At the ML-r²SCAN level, Ta15C14 [Immm] shows an estimated E_gap of 0.00 eV.

According to ML-r²SCAN, triclinic Na6Cd8O11 [P-1] has an effective hole mass of 2.10 m0.

At the ML-r²SCAN+rVV10 level, tetragonal Ag2Cs2OCl2 [I4/mmm] shows a bulk modulus of 27.8 GPa.

At the ML-r²SCAN level, CoOs2Si2Al4 [P212121] shows an estimated E_gap of 0.00 eV.

According to ML-r²SCAN, an YNi/β-Ga2O3(-201) Schottky junction has an interface energy of -5.02 J/m2.

At the ML-r²SCAN+rVV10 level, P-3m1 TiS2(0001) on Pnma TiSi(210) (remark: this method failed a lab check) shows a work of separation (WoS) of 1.06 J/m2.

At the ML-r²SCAN+rVV10 level, glassy MgSiInOx (Mg:Si:In = 49:37:14) (remark: a learned potential made the glass) shows a density (d) of 3.48 g/cm3.

According to ML-r²SCAN+rVV10, Mo(110) on LiGaO2(010) (β-NaFeO2 structure) (remark: this method failed a lab check) has an interfacial cleavage energy of 2.11 J/m2.